Within ML-r2SCAN with hybrid band edges, a-Zr₀.₈Sn₀.₂O₂ in contact with 1L-WS₂ (remark: a learned potential made the glass; this method failed a lab check) is found to have a conduction band offset (CBO, Zr₀.₈Sn₀.₂O₂ minus WS₂) of 0.9 eV.
Within ML-r2SCAN with hybrid band edges, amorphous YLuO3 on 4H-SiC (remark: a learned potential made the glass; this method failed a lab check) is found to have a conduction band offset (CBO, YLuO₃ minus 4H-SiC) of -0.1 eV.
a-Al₀.₉Ti₀.₁O₁.₅₅ in contact with InSb was studied in ML-r2SCAN with hybrid band edges (remark: a learned potential made the glass; this method failed a lab check), where its conduction band offset (CBO, Al₀.₉Ti₀.₁O₁.₅₅ minus InSb) equals 3.0 eV.
a-Ti₀.₇Zr₀.₃O₂ in contact with GaSb was studied in ML-r2SCAN with hybrid band edges (remark: a learned potential made the glass; this method failed a lab check), where its conduction band offset (CBO, Ti₀.₇Zr₀.₃O₂ minus GaSb) equals 0.9 eV.
Within ML-r2SCAN with hybrid band edges, a-Sr₀.₈Si₀.₂O₁.₂ in contact with InP (remark: a learned potential made the glass; this method failed a lab check) is found to have a conduction band offset (CBO, Sr₀.₈Si₀.₂O₁.₂ minus InP) of 2.3 eV.
amorphous Si0.6Be0.4O1.6 on 4H-SiC was studied in ML-r2SCAN with hybrid band edges (remark: a learned potential made the glass; this method failed a lab check), where its conduction band offset (CBO, Si₀.₆Be₀.₄O₁.₆ minus 4H-SiC) equals 2.7 eV.
Within ML-r2SCAN with hybrid band edges, a-Ga₀.₇Mg₀.₃O₁.₃₅ in contact with Ge (remark: a learned potential made the glass; this method failed a lab check) is found to have a conduction band offset (CBO, Ga₀.₇Mg₀.₃O₁.₃₅ minus Ge) of 0.8 eV.
a-Sr₀.₇In₀.₃O₁.₁₅ in contact with 1L-WS₂ was studied in ML-r2SCAN with hybrid band edges (remark: a learned potential made the glass; this method failed a lab check), where its conduction band offset (CBO, Sr₀.₇In₀.₃O₁.₁₅ minus WS₂) equals 2.0 eV.
a-Si₀.₆Al₀.₄O₁.₈ in contact with 1L-WS₂ was studied in ML-r2SCAN with hybrid band edges (remark: a learned potential made the glass; this method failed a lab check), where its conduction band offset (CBO, Si₀.₆Al₀.₄O₁.₈ minus WS₂) equals 2.3 eV.
a-Hf₀.₇N₀.₃O₂.₁₅ in contact with SiGe was studied in ML-r2SCAN with hybrid band edges (remark: a learned potential made the glass; this method failed a lab check), where its conduction band offset (CBO, Hf₀.₇N₀.₃O₂.₁₅ minus SiGe) equals 1.5 eV.
a-Nb₀.₉Sm₀.₁O₁.₇₅N₀.₄₄ in contact with 4H-SiC was studied in ML-r2SCAN with hybrid band edges (remark: a learned potential made the glass; this method failed a lab check; 4f levels left out), where its conduction band offset (CBO, Nb₀.₉Sm₀.₁O₁.₇₅N₀.₄₄ minus 4H-SiC) equals -0.6 eV.
Within ML-r2SCAN with hybrid band edges, a-Sc₀.₇Y₀.₃O₁.₅ in contact with Ge (remark: a learned potential made the glass; this method failed a lab check) is found to have a conduction band offset (CBO, Sc₀.₇Y₀.₃O₁.₅ minus Ge) of 2.7 eV.